Learned estimates of DFT results for known or invented materials (not calculations):

| crystal | functional | remark | predicted optical band gap (Tauc) [eV] |
|---|---|---|---|
| amorphous 47.2TiO2·22.9Ta2O5·16Bi2O3·13.9ZrO2 | ML-r²SCAN with HSE06's shift | a learned potential made the glass; this method failed a lab check | 4.02 |
| a-Si12As63Te25 | ML-r²SCAN with HSE06's shift | a learned potential made the glass; this method failed a lab check | 0.82 |